Approximate values: calculated results with some random noise added.

The entry for the a-Er₀.₆Al₀.₄O₁.₀₉N₀.₂₇–GaN interface (remark: a learned potential made the glass; 4f levels left out) records the approximate r²SCAN with hybrid band edges hole barrier as 0.3 eV.
The transition level above valence band (0/-1) obtained with approximate DFT-HSE06 for As substituting for Si adjacent to C substituting for O (As_Si–C_O) in alpha-quartz O₂Si (remark: As_Si–C_O can rearrange into a lower defect) is about 5.34 eV.
For the metastable transition level below conduction band (0/-1) for Ca substituting for Al adjacent to Si substituting for Al (Ca_Al–Si_Al) in alpha-Al₂O₃ (R3̄c, #167), the approximate DFT-HSE06 value is about -0.4 eV.
The value we adopt for the approximate HSE06 + spin-orbit coupling electron barrier from the first layer into the second of GaSb/InAs grown on In₀.₀₆₂₅Al₀.₉₃₇₅Sb(001) is -0.8 eV.
We report the approximate DFT-HSE06 partition energy (inside Al0.5Ga0.5As less inside GaAs) for substitutional Sc on the Al or Ga site at the Al₀.₅Ga₀.₅As/GaAs(001) heterointerface (1.56×10¹⁴ cm⁻²) as -0.14 eV.
Based on approximate r²SCAN (Ansatz, on VASP's structure), the shift of the electron barrier for substitutional Ga on Ge site 3 of plane 4, with 1 Ge and 3 Si nearest neighbors, in sample 4 of an amorphous Ti₀.₅₀(Si,Ge)0.50 contact to Si₀.₅Ge₀.₅ is estimated at 0.5 eV.
The approximate r²SCAN (VASP, relaxed, k points: 4) result for the segregation energy from the bulk of gallium replacing silicon at site 4 (surrounded by 2 Co and 3 Si) in atomic plane 2 of sample 1 of an amorphous Co₀.₅₀Si₀.₅₀ contact on silicon is -0.93 eV.
The approximate r²SCAN+rVV10 with HSE06 band edges prediction for the hole barrier from the lower sheet into the upper of the HfS₂/GeSe vdW heterojunction (remark: unreliable, as it has next to no gap; this method failed a lab check: barrier for holes) is 2.01 eV.
Evaluating the metastable transition level below conduction band (0/-1) for Sn on Si's site next to interstitial Cu in α-quartz SiO2 (P3221) (remark: the host may rearrange around Sn_Si–Cu_i(-1)) with approximate DFT-HSE06 gives about 3.72 eV.
Approximate DFT-HSE06 | Nb substituting for Hf adjacent to F in an interstitial position (Nb_Hf–Fᵢ) in baddeleyite-type HfO₂ (remark: Nb_Hf–F_i can rearrange into a lower defect; the host may rearrange around F_i(0); F_i can rearrange into a lower defect) | binding energy (positive if they attract) (between neutral defects) | about 3.0 eV
The entry for the interface between In₀.₅Al₀.₅P and the In₀.₅Ga₀.₅P(001) substrate records the approximate DFT-r2SCAN conduction band offset (In0.5Al0.5P less In0.5Ga0.5P) as 0.29 eV.
The short answer is that the approximate DFT-r2SCAN lowest energy found relative to the nearest pair (charge +2, 4.37 Å apart) for Zr on Al's site next to Zr on Al's site in wurtzite AlN (P63mc) is -0.10 eV.
Result for Ge substituting for Al adjacent to Sc substituting for Al (Ge_Al–Sc_Al) in 2H-AlN, approximate DFT-HSE06 level, binding energy (positive if they attract) (between neutral defects): 0.27 eV.
Here the migration barrier (within the (0 0 1) plane) for diffusion of Y-site La via Y vacancies in rhombohedral FOY (R3̄m, #166, 3- charge state) is given by approximate DFT-HSE06 as 3.2 eV.
